Estimates, from a fitted model

ML-estimated second-order elastic constant C11 [gigapascals]:
Sr(AsO<sub>3</sub>)<sub>2</sub>: 270
Ce2Ti2O7: 290
Al<sub>0.3</sub>Sc<sub>0.7</sub>N (space group P6<sub>3</sub>mc): 340
LuNi4Ge: 230
Ti<sub>0.42</sub>Fe<sub>1.58</sub>O<sub>3</sub> (space group R-3): 290
La<sub>1.8</sub>Sr<sub>0.2</sub>CuO<sub>4</sub> (space group I4/mmm): 260
Al<sub>0.9</sub>Sn<sub>0.1</sub>: 110
Mn<sub>3</sub>B<sub>2</sub>(SiO<sub>4</sub>)<sub>3</sub> (space group Ia-3d): 270
Nb<sub>4.38</sub>Fe<sub>8.62</sub>: 310
CdBr (space group I4/mmm): 31
Co<sub>4</sub>Zn<sub>3</sub>Al (space group P4/mmm): 240
LiReNi<sub>2</sub>Pb<sub>2</sub>O<sub>10</sub>: 170
CrAsO<sub>4</sub>: 260
Ti<sub>0.9</sub>Cu<sub>0.1</sub>: 160
Si3P4: 130
RbGdGa7: 90